Surrogate-model predictions

Formula, Symmetry, System, Functional, Remark, Result
tetragonal ZrO2, -, mobile interstitial As carrying total charge +1, ML-predicted HSE06, -, migration barrier 1.42 eV
orthorhombic YF3, -, "Br(i), q = -1", estimated r2SCAN, -, long-range migration barrier 0.92 eV
MgO, Fm-3m, nearest-neighbor pair of a magnesium vacancy and a cadmium atom occupying a magnesium site, surrogate HSE06, -, binding energy of the neutral pair 1.36 eV
"SiGe, ordered as zinc blende (the real alloy is random)", -, cadmium on the silicon site paired with a H_i interstitial, ML-HSE06, -, binding energy of the pair in charge state -1 1.24 eV
BN, F-43m, one Sb atom in place of a host B atom next to Mg substituting for B, estimated HSE06, shallow levels aren't counted, +1/0 level below the conduction band minimum 1.41 eV
ZnTe, F-43m, "C_Te-V_Te pair in charge state 0, zinc-blende", estimated r2SCAN, -, kinetic barrier to long-range diffusion 1.85 eV
zinc-blende GaP, -, Cu_i defect and a single N atom replacing P on neighbouring sites, ML-HSE06, -, equilibrium binding energy at the valence band's top 0.22 eV
o-HfO2, Pca21, "nearest-neighbor pair of an extra, interstitial nickel atom and an extra, interstitial carbon atom", surrogate HSE06, shallow levels aren't counted, +5/+4 thermodynamic level (from VBM) 2.05 eV
germanium, -, As on Ge's site next to Cr on Ge's site, ML-estimated HSE06, -, neutral binding energy 0.26 eV
InGaZnO4, -, "Ta interstitial carrying total charge +4, ordered crystalline", surrogate r2SCAN, -, migration barrier 1.62 eV
diamond cubic Si, Fd-3m, complex of substitutional Ag on the Si sublattice and Sc replacing a Si atom, ML-estimated HSE06, shallow levels aren't counted, thermodynamic charge transition level (+1/0) from the valence band 0.14 eV
alpha-Al2O3, R-3c, Ta at a site normally held by Al directly beside Cu at an interstitial site, estimated HSE06, -, binding energy (positive if they attract) (Fermi level at mid-gap) -0.43 eV